According to ML-r²SCAN, a neutral Ti vacancy in tetragonal Te$_{5}$Ti$_{5}$Zr [P-4] (in the titanium-rich limit) has a formation enthalpy of 0.60 eV.
According to ML-HSE06, amorphous Si$_{40}$Te$_{15}$S$_{45}$ (remark: a learned potential made the glass) has an estimated energy gap excluding band tails of 2.73 eV.
At the ML-HSE06 level, the (10-10) facet of hexagonal zinc(II) sulfide (ZnS) [P6$_{3}$mc] (from the bulk band edges) shows an ionization potential of 6.88 eV.
At the ML-r²SCAN+rVV10 level, amorphous Sc$_{0.58}$Ca$_{0.42}$O$_{0.245}$N$_{0.697}$ (remark: a learned potential made the glass) shows an energy of formation of -2.02 eV atom⁻¹.
At the ML-HSE06 level, AgBSe2 [Pna21] shows a formation enthalpy of -0.16 eV atom⁻¹.
At the ML-r²SCAN level, the interface between YSb and c-BN(001) shows an interface energy per unit area of 3.45 J/m².
At the ML-r²SCAN+rVV10 with HSE06 band edges level, Cu(100)/single-layer MoS$_{2}$ (remark: this method failed a lab check) shows a Φ$_{Bn}$ of 0.57 eV.
At the ML-r²SCAN level, amorphous Fe66Ge16B10Bi8 oxide (remark: a learned potential made the glass) shows a static dielectric constant of 13.0.
According to ML-r²SCAN, the (1 0 3) facet of tetragonal Al$_{7}$B$_{2}$Rh [P4/mnc] has a work function φ of 4.19 eV.
According to ML-r²SCAN, the (0001) facet of trigonal Al$_{24}$La$_{6}$Ni$_{15}$Sn$_{14}$Zr$_{3}$ [P3] has a work function φ of 4.13 eV.
According to ML-r²SCAN with HSE06 band edges, Ho on La's site in Ba2LaAg5S6 [C2/m] (in the growth that favours it most) (remark: further charges may be stable) has a defect formation energy with E$_{F}$ halfway between the VBM and CBM of 0.15 eV.
At the ML-r²SCAN level, Sc3Zr3RuBi2 [P-62m] shows an incompressibility of 89 GPa.
At the ML-r²SCAN+rVV10 with HSE06 band edges level, V(110)/YAlO$_{3}$(100) shows a Φ$_{Bn}$ of 2.53 eV.
At the ML-PBE0 level, cubic BaCaGaNbO$_{6}$ [Fm-3m] shows an ε$_{∞}$ of 4.26.
According to ML-r²SCAN with HSE06 band edges, ScPd2Ga on ZnO(10-10) (remark: this method failed a lab check) has a Φ$_{Bn}$ of -0.31 eV.
At the ML-r²SCAN+rVV10 level, orthorhombic LiNaRb$_{2}$S$_{2}$ [Ibam] shows an electron band mass of 0.33 m_e.